## two-layer Sc2CuTe4 slab
ML-r2SCAN+rVV10 results
remark: this method failed a lab check
W_sep: 0.348 J/m²

## a-Hf2La2O7 on ML MoSe2
ML-r2SCAN with hybrid band edges results
remark: a learned potential made the glass; this method failed a lab check
conduction-band offset ΔEc (Hf2La2O7 minus MoSe2): 3.00 eV

## Ru2Cd3 intermetallic (space group I4/mmm, tetragonal)
ML-DFT (r2SCAN) results
resistivity ρ at 300 K: 19.7 uOhm cm

## silver chromium fluoride Ag3CrF6 (space group R-3c, rhombohedral)
ML-PBEsol+U results
total (electronic + ionic) dielectric constant: 8.0

## amorphous Zr48Nb34Sc18 oxide
ML-DFT (r2SCAN) results
remark: a learned potential made the glass
low-frequency dielectric constant: 23.3

## lithium aluminum germanide LiAlGe (space group F-43m, cubic), N-on-Ge substitution, in the growth that favours it most
ML-r2SCAN with HSE06 band edges results
remark: further charges may be stable
E_form (EF at midgap): 3.71 eV

## NbAg3SeS3 (space group P1, triclinic), (1-32) surface plane
ML-r2SCAN+rVV10 results
surface energy per unit area: 0.40 J/m²

## neodymium zinc germanide NdZn2Ge2 (space group I4/mmm, tetragonal), (112) surface plane
ML-DFT (r2SCAN) results
surface energy per unit area: 0.60 J/m²